VPt2 on AlGaAs2(001) | ML-r2SCAN with HSE06 band edges (remark: this method failed a lab check) | electron Schottky barrier 1.0 eV
Hg2SO4 in P2/c | ML-DFT (r2SCAN) | high-frequency dielectric constant ε∞ 3.9
β-AlIn0.5Ga0.5O3/β-AlGaO3 on β-AlGaO3(001) | an ML model of a dielectric-dependent hybrid with spin–orbit coupling (remark: this method failed a lab check) | VBM of β-AlIn0.5Ga0.5O3 relative to β-AlGaO3 0.3 eV
Ca3MnN3 in Cmcm, Ca and Mn on each other's sites, charge: 0 | ML-DFT (r2SCAN) | E_f (close antisite pair) 4.3 eV
Au5V3 in R3m | ML-DFT (r2SCAN) | electron-phonon resistivity at 300 K 58 μΩ cm
amorphous In0.5Si0.5O0.39Nd0.91 on Si | ML-r2SCAN with hybrid band edges (remark: a learned potential made the glass; this method failed a lab check; 4f levels left out) | conduction-edge offset (barrier for electrons) 1.0 eV
amorphous B50Sr34Nb16 oxide | ML-r2SCAN+rVV10 (remark: a learned potential made the glass) | tensile modulus 52 GPa
W2Y2O9 in P-1 | ML-DFT (r2SCAN) | low-frequency dielectric constant 20
a-In0.7Ga0.3O1.5/GaSb insulator-semiconductor interface | ML-r2SCAN with hybrid band edges (remark: a learned potential made the glass; this method failed a lab check) | conduction-edge offset (barrier for electrons) -0.8 eV
ordered Hg0.2Cd0.8Te in R3m | ML-r2SCAN+rVV10 | low-frequency dielectric constant 13
RhCs4SbCl12 in P4/mmm | ML-r2SCAN+rVV10 | electron band mass 1.4 m0
ZrRuP in Pnma, (101) surface | ML-DFT (r2SCAN) | r2SCAN-calculated hydrogen adsorption energy ΔE_H -1.1 eV